# Properties predicted by machine learning for materials that may not exist

KTi3ZnAsPbO11 in Cm by ML-r2SCAN shifted to the HSE06 gap → Abbe value 23.6
Zn2BeTe3 in Cmc21, evaluated at temperature T = 300 K by ML-r2SCAN+rVV10 → C_v-weighted anharmonic phonon linewidth as % of frequency 0.66
gold(111) [Fm-3m] on top of InGaN2(010) [Pmc21] [wurtzite (10-10)] by ML-r2SCAN+rVV10 → minimum atom–atom distance between film and substrate 2.20 Å
Cu3CrO4 in P21/c by ML-HSE06 → birefringence magnitude 0.205
YZr2Si2 in P4/mbm, neutral Zr vacancy, Zr-rich conditions by ML-r2SCAN → net magnetic moment change Δμ -0.06 Bohr magnetons
BaCaZr2N2Se2F2 in Pmm2 by ML-r2SCAN → cell volume per atom 19.3 A^3/atom
Bi2Te in P-3m1 by ML-r2SCAN+rVV10 → sound velocity v_T (shear mode) 1.50 km s⁻¹
Cs2LiIrCl6 in P-3m1 by ML-r2SCAN+rVV10 → ΔH_f (incl. SOC) -1.74 eV per atom
CaInGa in Pnma by ML-r2SCAN → imaginary dielectric function ε_2 (interband only) at 0.5 eV 30.0
GePd15WAu22 in P2/m by ML-r2SCAN → dip reflectance 54.6 %
Fr3SrGd3O8 in Cc by ML-r2SCAN with spin–orbit coupling → spin-splitting coefficient α_CB 0.0851 eV Å
Ba2LuInSe5 in Cmc21, evaluated at temperature T = 300 K by ML-r2SCAN+rVV10 → κ-weighted median phonon relaxation time 13.4 ps
Zn2NBr in Pna21 by ML-r2SCAN → mean energy of the longitudinal polar phonons 19.2 meV
TaRu2B3 in Pnma by ML-r2SCAN → P(E_F) 0 %
Ba4Ra4Se2S3O3 in P-1 by ML-r2SCAN+rVV10 → C12 31 GPa
SrHfAl4 in P42mc by ML-r2SCAN → intensity reflection coefficient at 550 nm 57.5 %
trirutile zinc tantalate, neutral Ta vacancy, Ta-rich conditions by ML-r2SCAN → formation energy without structural relaxation 19.3 eV
YSc4Ag5 in P4/mmm by ML-r2SCAN → imaginary dielectric function ε_2 (interband only) at 1.5 eV 6.8
Lu2Ta2CuC2 in I4mm by ML-r2SCAN → imaginary dielectric function ε_2 (interband only) at 1.5 eV 19.7
Mg3WFe8 in R3m by ML-r2SCAN → DOS at the Fermi level 0.655 per eV per atom
Ge11H18Y2Sn in P-1 by ML-r2SCAN with spin–orbit coupling → k-linear spin-splitting coefficient of the valence band 0.0000 eV Å
IrRh2Pd2 in P-3m1 by ML-r2SCAN → sound velocity v_T (shear mode) 2.74 km s⁻¹
NiTlNbO4F2 in Pm by ML-r2SCAN+U → maximum spin moment within an atomic sphere 1.74 Bohr magnetons
KSmSe2 (10-11) in R-3m by ML-r2SCAN+rVV10 (remark: 4f levels left out) → estimated E_g(surface) 2.16 eV
RaY2NiO5 in R3m by ML-r2SCAN+U and HSE06 → total infrared intensity 6919 km/mol
In4C4AsH12BrF12 in Cm by ML-r2SCAN → estimated direct band gap 2.53 eV
K3YInFe6Cu3F24 in R3m by ML-r2SCAN → density of states effective mass for electrons 3.2 mₑ
orthorhombic europic fluoride, F-site N, at the allowed chemical potentials that minimize its formation energy by ML-r2SCAN with HSE06 band edges (remark: further charges may be stable) → charge-state 0 formation energy (E_F at the VB maximum) 3.26 eV
palladium diantimonide (100) [Pa-3] on top of Sc3InN(100) [Pm-3m] by ML-r2SCAN+rVV10 → minimum atom–atom distance between film and substrate 2.67 Å
Sr2Pd4CuGe3 in P-4m2 by ML-r2SCAN → imaginary dielectric function ε_2 (interband only) at 2 eV 10.1
BaPbS4 in P-1 by ML-r2SCAN+rVV10 → energy separation ΔE to the next valence band 0.319 eV
Sr2Pt6GeGa in C2/m by ML-r2SCAN → unscreened Drude plasma frequency ħω_p 3.26 eV